A fitted model's guesses for materials that may not exist (not first-principles results):

Calculations on diffusion of interstitial Ge in monoclinic CaTiGe2O7 [C2] (ion charge: 2, path: the easiest) with ML-HSE06 on a learned potential's paths yield a migration barrier E_m of 0.94 eV.
With ML-HSE06 + spin-orbit coupling, we obtain for the InxGa1−xAs (x = 0.5)/Hg0.1875Zn0.5625Mg0.25Se heterojunction, pseudomorphic on InP(001) (remark: this method failed a lab check) a conduction-band offset (Hg0.1875Zn0.5625Mg0.25Se minus In0.5Ga0.5As) of 0.31 eV.
With ML-r2SCAN+rVV10, we obtain for amorphous Te81B19 oxide (remark: a learned potential made the glass) a formation energy relative to the pure elements of -1.29 eV per atom.
Calculations on Sr0.5Pb0.5Zr0.75Ti0.25O3/Ba0.5Sr0.5HfO3 on Ba0.5Sr0.5ZrO3(001) with an ML model of a dielectric-dependent hybrid + spin-orbit coupling (remark: this method failed a lab check) yield a valence-band offset (Sr0.5Pb0.5Zr0.75Ti0.25O3 minus Ba0.5Sr0.5HfO3) of 1.14 eV.